# Neural-network predictions (not calculations)

[ML-r2SCAN] Hf3ZrAlHgB6 (space group P21/c): Drude plasma energy ħΩ_p = 3.44 eV
[ML-r2SCAN+rVV10] Ca3AlHO4 (space group I4/mcm): shear modulus G = 71 GPa
[ML-r2SCAN with HSE06 band edges] PtSn on 3C-SiC(110) (remark: this method failed a lab check): Schottky barrier Φn = 0.71 eV
[ML-r2SCAN] TaNbFe3Co3C2 (space group I-42d), Ta–Fe antisite pair, charge: 0: formation energy of a close antisite pair = 0.44 eV
[ML-r2SCAN] crystalline Ti electrode on a-ZrO2, with 7 interfacial O atoms per nm² (remark: a learned potential made the glass; this method failed a lab check): EWF = 3.60 eV
[ML-r2SCAN] La2Zn16In (space group R3m), (01-12) surface: surface energy per unit area = 1.11 J/m^2
[ML-DD-RSH-CAM] gallium niobium nitride GaNb3N6 (space group R3), Nb_Ga defect (remark: further charges may be stable): trap level Et − Ev (0/-1) = 2.40 eV
[ML-HSE06] strontium fluoride SrF2 (space group Fm-3m), F_i defect (remark: further charges may be stable): trap level Et − Ev (0/-1) = 1.82 eV
[ML-r2SCAN] KAl3Si2O9 (space group P63/mmc): me* = 0.48 m_e
[ML-r2SCAN] Hf (space group P6/mmm), dilute Cu solute: solution enthalpy referenced to the pure solute element = 0.66 eV
[ML-r2SCAN] Cr2Mn2SiB4 (space group Immm), (011) facet: work function φ = 4.72 eV
[ML-r2SCAN+rVV10] In3FeSb2Pt6 (space group Cmcm): E_form = -0.45 eV/atom